## Al4C2SeS [I-4]
ML-HSE06+D3 results
estimated bandgap energy: 2.37 eV